Estimates, from a fitted model

Columns: ML-estimated elastic constant C12 [GPa]; ML-estimated volume per atom [Å³]
CP: 63 11.51
Ni₀.₉N₀.₁: 148 10.40
LuAlOs₂: 138 16.39
Sb10Te3Se: 24.2 30.3
Co2Zr0.47Nb0.53 (space group P63/mmc): 145 13.37
Rb₂BaTa₂O₇: 70 15.49
Mn₄Ba₃Ho₄O₁₇: 98 12.72
MgPt: 97 15.41
Si₀.₉₆Ge₀.₀₄C: 116 10.46
CuSi2O5: 68 12.02
AlSi: 51 18.38
Cr₇Ge: 71 12.04
Sm₀.₇₆Ce₁.₂₄Ni₇ (space group #194): 105 14.33
FCl: 5.4 20.0
Cs₂KBiBr₆: 9.5 39.8
GaVO₄ (gallium vanadate): 93 11.91
Zr₀.₉₇Lu₀.₀₃S₁.₉₀₉ (space group #225): 27.3 22.6
CoGaLu: 48.7 17.21
Nb₁.₅Mn₁.₅: 58 14.40
K₂HfSeI₁₀: 7.6 41.5
Ce₀.₀₅Er₀.₉₅: 29.7 30.7
NaCl₀.₅₁Br₀.₄₉: 12.8 24.6
Ge₀.₄Zr₀.₆F₄: 24.2 13.65
In₇Mo₃: 73 20.7
Ga₀.₈Co₆.₁₉₃₆In₀.₁₂₆₄W₀.₈₈: 164 11.72
HoCo2B2Si: 108 11.76
ZnCl: 18.2 24.3
Na6GaClO7: 30.0 13.25
Nb5Si2B: 113 15.07
Hf₀.₉₈Sc₀.₀₂O₁.₉₀₉: 160 11.38
Cu₀.₇As₀.₃: 79 13.87
Cs₃BaCa₃H₁₁: 10.5 20.1